# Learned estimates of DFT results for materials that may not exist (not first-principles results)

When Si₄Se₃S₃(102) (P4₁, No. 76) is calculated with ML-r²SCAN, the IP is 5.65 eV. We ran ML-r²SCAN on a neutral Si vacancy (V(Si)) in TiCuSi (P4/nmm, No. 129) (Si-rich limit) and found that its ΔE_f is 2.86 eV. We ran ML-r²SCAN on NaAlSe₂ (I4/mcm, No. 140) and found that its compression modulus is 30.2 GPa. When Fm3̄m TaN(100) on F4̄3m AlP(110) is calculated with ML-r2SCAN+rVV10 (remark: this method failed a lab check), the work of separation is 1.44 J m-2. We ran ML-r2SCAN and r2SCAN+rVV10 on Sr₂TeSe₅ (Cm, No. 8) and found that its ε_s is 24.3. We ran ML-HSE06 on SrTiTeO₆ (Pmm2, No. 25) and found that its estimated E_g is 4.10 eV. When F-43m ScNiBi(110) on P63/mmc WSe2(0001) is calculated with ML-r2SCAN+rVV10 (remark: this method failed a lab check), the work of separation is 0.52 J m-2. We ran an ML model of a learned potential on amorphous Mg48Al37Ta8Si7 oxide and found that its density ρ is 3.54 g/cm^3. We ran ML-HSE06 + SOC on In0.625Al0.375As0.9375P0.0625/GaAs0.75Sb0.25 on InP(001) (remark: this method failed a lab check) and found that its valence band step from the second layer to the first layer is -0.51 eV. When AgWO2(AsO4) (Pca21) is calculated with ML-r²SCAN, the CBM effective mass is 2.09 m0. When a Te vacancy (V(Te)) in BaErCuTe₃ (Cmcm, No. 63) (Δμ at the growth limit of lowest defect ΔH_f) is calculated with ML-r2SCAN+rVV10 with HSE06 band edges (remark: further charges may be stable), the ΔH_f (E_F = E_VBM + E_g/2) is 2.76 eV. We ran ML-r2SCAN+rVV10 on Al₁₆VSO₄ (P3m1, No. 156) and found that its estimated E_g is 0.00 eV. We ran ML-r2SCAN+rVV10 on a learned potential's paths on interstitial O diffusion in Pb₃BiO (Pm3̄m, No. 221) (path: the easiest) and found that its migration barrier is 0.53 eV. When a Co(0001) contact to single-layer SnSe is calculated with ML-r2SCAN+rVV10 with HSE06 band edges (remark: this method failed a lab check), the Schottky barrier to the conduction band is 0.72 eV. We ran ML-r²SCAN on BaY in contact with HfSiO₄ (remark: a learned potential made the glass; this method failed a lab check) and found that its effective work function is 3.60 eV. When amorphous Ge28Si24Te18Se30 is calculated with an ML model of a learned potential, the density ρ is 4.16 g/cm^3. We ran ML-HSE06 on O-site F (F(O)) in Ba₂CaTeO₆ (Fm3̄m, No. 225) (remark: further charges may be stable) and found that its E(0/−) - E_VBM is 3.73 eV. We ran ML-r2SCAN with HSE06 band edges on a Nb antisite on the Sn site (Nb(Sn)) in Sr₆SnNb₄O₁₈ (R3̄m, No. 166) (remark: further charges may be stable) and found that its E(+/0) - E_VBM is 3.92 eV. We ran ML-r2SCAN+rVV10 with HSE06 band edges on a Ta₂Se contact to single-layer HfS₂ (remark: this method failed a lab check) and found that its Schottky barrier to the conduction band is 0.23 eV. When Sc2Sr3Se6 (C2/m) is calculated with ML-r²SCAN, the high-frequency relative permittivity is 5.93. When a-Y₀.₅₂Si₀.₃₉Al₀.₀₉O₁.₆₉₅ is calculated with ML-r2SCAN+rVV10 (remark: a learned potential made the glass), the density ρ is 4.05 g/cm^3. We ran ML-DD-RSH-CAM on a N vacancy (V(N)) in GaB₃N₄ (Cm, No. 8) (remark: further charges may be stable) and found that its E(0/−) - E_VBM is 4.71 eV. When ZrSbAs (P6̄2m, No. 189) is calculated with ML-r²SCAN, the estimated E_g is 0.00 eV. When the (101) surface of Zr3SnO8 (Immm) (from the bulk band edges) is calculated with ML-HSE06, the IP is 8.06 eV. When a-Ge₁₉Nb₄₄Te₃₇ is calculated with ML-r2SCAN+rVV10 (remark: a learned potential made the glass), the formation energy per atom (E_form) is -0.22 eV per atom. When a LaPd₃/Ge(110) Schottky junction is calculated with ML-r²SCAN, the interfacial energy γ is -0.01 J m-2. When Cu3Au(111) on HfO2(−111) (baddeleyite structure) is calculated with ML-r2SCAN+rVV10 with HSE06 band edges, the Schottky barrier to the conduction band is 2.10 eV. We ran ML-r²SCAN on As and Al on each other's sites in Al2AsP (I-42d) (charge: 0) and found that its formation energy of a pair of neighbouring anti-site defects is 3.24 eV. We ran ML-r2SCAN with HSE06 band edges on O-site F (F(O)) in Mg₃(AlO₃)₂ (Pnnm, No. 58) (Δμ at the growth limit of lowest defect ΔH_f) (remark: further charges may be stable) and found that its ΔH_f (E_F = E_VBM + E_g/2) is -0.18 eV. We ran ML-r²SCAN on the (010) surface plane of aluminum nitride (AlN) (P2₁2₁2₁, No. 19) and found that its IP is 5.66 eV. When a-Si₀.₇₂Al₀.₂₈OxNy (N/(N+O) = 0.1) is calculated with an ML model of a learned potential, the density ρ is 2.43 g/cm^3. We ran ML-r²SCAN on CuZnBe₂(110) (Fm3̄m, No. 225) and found that its work function φ is 4.98 eV.